These calculated values have been blurred a little, so none is exact

| Crystal | Space group | Case | Functional | Remark | Result |
|---|---|---|---|---|---|
| β-Ga2O3 | - | diffusing P interstitials, q = +5 | approximate HSE06 | In r2SCAN a form with the displaced host atom further from the guest, or the host further rearranged, lies up to 0.2 eV below the lowest compact form | diffusion barrier (along [0 1 0]) 2.45 eV |
| Sc2O3 | Ia-3 | interstitial Ni atoms [+2], bixbyite, unpaired electrons: 2 | approximate r2SCAN | - | activation energy for migration (in all three dimensions) 1.97 eV |
| Y3Al5O12 | Ia-3d | Ru migration by the interstitial mechanism, garnet, charge +1, unpaired electrons: 1 | approximate r2SCAN | - | activation energy for migration (along [1 1 1]) 1.01 eV |
| GaAs | - | Hf in interstitial configuration in the +1 charge state, zinc-blende, unpaired electrons: 3 | approximate r2SCAN | The search reached its limit of time before it had tried every likely hop, so a lower path is likelier than usual; If the spin changes on the way, to 1 unpaired electrons, the barrier in r2SCAN could be as low as 0.88 eV | migration barrier (in all three dimensions) 1.42 eV |